{"compound": "β-Ta2N (0001)/cubic Ba2MgWO6 (110) interface", "method": "ML-r2SCAN+rVV10 with HSE06 band edges", "remark": "this method failed a lab check", "Schottky barrier height for electrons [eV]": 0.31}
{"compound": "Pm-3m SrHg(110) on P42/mnm GeO2(100)", "method": "ML-r2SCAN+rVV10 with HSE06 band edges", "remark": "this method failed a lab check", "Schottky barrier height for electrons [eV]": -0.09}
{"compound": "cubic TiW (111) [bcc (111)]/rhombohedral InSe (0001) interface", "method": "ML-r2SCAN+rVV10 with HSE06 band edges", "remark": "this method failed a lab check", "Schottky barrier height for electrons [eV]": 0.74}
{"compound": "cubic TiC (100)/hexagonal GaN (11-20) interface, coincidence cell 2", "method": "ML-r2SCAN+rVV10 with HSE06 band edges", "remark": "this method failed a lab check", "Schottky barrier height for electrons [eV]": 1.23}
{"compound": "WC-type MoP (10-10)/ferroelectric orthorhombic ZrO2 (100) interface", "method": "ML-r2SCAN+rVV10 with HSE06 band edges", "remark": "this method failed a lab check", "Schottky barrier height for electrons [eV]": 1.56}
{"compound": "hexagonal Co (10-10)/cubic LaAlO3 (110) interface", "method": "ML-r2SCAN+rVV10 with HSE06 band edges", "remark": "this method failed a lab check", "Schottky barrier height for electrons [eV]": 1.15}
{"compound": "trigonal Ti2O (0001)/tetragonal Cs2HgO2 (001) interface", "method": "ML-r2SCAN+rVV10 with HSE06 band edges", "remark": "this method failed a lab check", "Schottky barrier height for electrons [eV]": 2.63}
{"compound": "rock-salt NdS (100)/rock-salt KF (100) interface", "method": "ML-r2SCAN+rVV10 with HSE06 band edges", "remark": "this method failed a lab check; 4f levels left out", "Schottky barrier height for electrons [eV]": 0.60}
{"compound": "anti-ThCr2Si2-type Gd2BiO2 (101)/fluorite CaF2 (110) interface", "method": "ML-r2SCAN+rVV10 with HSE06 band edges", "remark": "this method failed a lab check; 4f levels left out", "Schottky barrier height for electrons [eV]": 2.39}
{"compound": "L12 ScRh3 (110)/orthorhombic InGaN2 (010) [wurtzite (10-10)] interface", "method": "ML-r2SCAN+rVV10 with HSE06 band edges", "remark": "this method failed a lab check", "Schottky barrier height for electrons [eV]": 0.11}
{"compound": "tetragonal Nb5Te4 (100)/orthorhombic SrZrO3 (010) interface", "method": "ML-r2SCAN+rVV10 with HSE06 band edges", "remark": "this method failed a lab check", "Schottky barrier height for electrons [eV]": 2.22}
{"compound": "hexagonal Pd2Ge (10-10)/double perovskite Ca3WO6 (010) interface", "method": "ML-r2SCAN+rVV10 with HSE06 band edges", "remark": "this method failed a lab check", "Schottky barrier height for electrons [eV]": 0.94}
{"compound": "fcc Pd (111)/sulvanite-type Cu3VSe4 (100) interface, coincidence cell 3", "method": "ML-r2SCAN+rVV10 with HSE06 band edges", "remark": "this method failed a lab check", "Schottky barrier height for electrons [eV]": 0.76}
{"compound": "cubic TiIr3 (110)/tetragonal HfO2 (001) interface", "method": "ML-r2SCAN+rVV10 with HSE06 band edges", "remark": "this method failed a lab check", "Schottky barrier height for electrons [eV]": 2.09}
{"compound": "P4/mmm NbIr(100) on R-3m RbNdS2(0001)", "method": "ML-r2SCAN+rVV10 with HSE06 band edges", "remark": "this method failed a lab check; 4f levels left out", "Schottky barrier height for electrons [eV]": 2.69}
{"compound": "L12 Ni3Si (110)/orthorhombic PbO (100) interface", "method": "ML-r2SCAN+rVV10 with HSE06 band edges", "remark": "this method failed a lab check", "Schottky barrier height for electrons [eV]": 0.65}
{"compound": "B2 ErMg (110)/orthorhombic perovskite NaMgF3 (101) interface", "method": "ML-r2SCAN+rVV10 with HSE06 band edges", "remark": "this method failed a lab check; 4f levels left out", "Schottky barrier height for electrons [eV]": 2.03}
{"compound": "rock-salt InTe (100)/rock-salt NiO (100) interface", "method": "ML-r2SCAN+rVV10 with HSE06 band edges", "remark": "this method failed a lab check", "Schottky barrier height for electrons [eV]": 3.03}
{"compound": "Im-3m Ta(110) on Cmcm La3TaO7(001)", "method": "ML-r2SCAN+rVV10 with HSE06 band edges", "remark": "this method failed a lab check", "Schottky barrier height for electrons [eV]": 1.13}
{"compound": "hexagonal NbN (10-10)/columbite CaNb2O6 (100) interface", "method": "ML-r2SCAN+rVV10 with HSE06 band edges", "remark": "this method failed a lab check", "Schottky barrier height for electrons [eV]": 4.29}
{"compound": "hexagonal Co (10-11)/cubic Cu3TaS4 (110) interface", "method": "ML-r2SCAN+rVV10 with HSE06 band edges", "remark": "this method failed a lab check", "Schottky barrier height for electrons [eV]": 1.21}
{"compound": "Pmmn CuTe(001) on P-3m1 Ge2Sb2Te5(0001)", "method": "ML-r2SCAN+rVV10 with HSE06 band edges", "remark": "this method failed a lab check", "Schottky barrier height for electrons [eV]": 0.34}
{"compound": "hexagonal TaB2 (10-11)/monoclinic Lu2WO6 (001) interface, coincidence cell 3", "method": "ML-r2SCAN+rVV10 with HSE06 band edges", "remark": "this method failed a lab check", "Schottky barrier height for electrons [eV]": 0.92}
{"compound": "fcc Al (111)/cubic PbSe (100) interface", "method": "ML-r2SCAN+rVV10 with HSE06 band edges", "remark": "this method failed a lab check", "Schottky barrier height for electrons [eV]": -0.29}
{"compound": "cubic SrMg (111)/zircon-type GdVO4 (110) interface", "method": "ML-r2SCAN+rVV10 with HSE06 band edges", "remark": "this method failed a lab check; 4f levels left out", "Schottky barrier height for electrons [eV]": 0.39}
{"compound": "cubic Ir (100)/orthorhombic Ca3VN3 (010) interface", "method": "ML-r2SCAN+rVV10 with HSE06 band edges", "remark": "this method failed a lab check", "Schottky barrier height for electrons [eV]": 1.16}
{"compound": "rock-salt NdS (100)/rock-salt LiF (100) interface", "method": "ML-r2SCAN+rVV10 with HSE06 band edges", "remark": "this method failed a lab check; 4f levels left out", "Schottky barrier height for electrons [eV]": 4.20}
{"compound": "rhombohedral LiPb (11-20)/half-Heusler ZrCoBi (110) interface", "method": "ML-r2SCAN+rVV10 with HSE06 band edges", "remark": "this method failed a lab check", "Schottky barrier height for electrons [eV]": 0.59}
{"compound": "I41/amd Sn(100) on Pmc21 AlGaN2(010) [wurtzite (10-10)]", "method": "ML-r2SCAN+rVV10 with HSE06 band edges", "remark": "this method failed a lab check", "Schottky barrier height for electrons [eV]": 1.87}
{"compound": "rhombohedral PtTe (0001)/tetragonal CuGaS2 (101) interface", "method": "ML-r2SCAN+rVV10 with HSE06 band edges", "remark": "this method failed a lab check", "Schottky barrier height for electrons [eV]": 1.38}
{"compound": "hcp Er (10-10)/rhombohedral InF3 (01-12) interface, coincidence cell 2", "method": "ML-r2SCAN+rVV10 with HSE06 band edges", "remark": "this method failed a lab check; 4f levels left out", "Schottky barrier height for electrons [eV]": -0.03}
{"compound": "Cmcm YGe(001) on Fm-3m Na2Te(111), fit 2", "method": "ML-r2SCAN+rVV10 with HSE06 band edges", "remark": "this method failed a lab check", "Schottky barrier height for electrons [eV]": 0.47}